BiOS (112) in I4/mmm; an ML model of the study of adsorption in HSE06+D4 (starting from r2SCAN's structures); CO adsorption energy (HSE06+D4): -0.56 eV
CaMg$_2$Bi$_2$ in P$\bar{3}$m1, Li substitutional on Mg (LiMg), under the most favorable growth conditions for the defect; ML-r2SCAN+rVV10 with HSE06 band edges (remark: further charges may be stable); formation energy ΔE$_f$ with the Fermi level at the center of the bandgap: -0.25 eV
Sc (scandium) in P6$_3$/mmc, dilute solid solution of indium; ML-r2SCAN meta-GGA; solution energy relative to the elemental solute: -1.29 eV
amorphous Mg51Hf49 oxide; ML-r2SCAN+rVV10 (remark: a learned potential made the glass); formation energy per atom (E$_{form}$): -3.39 eV/atom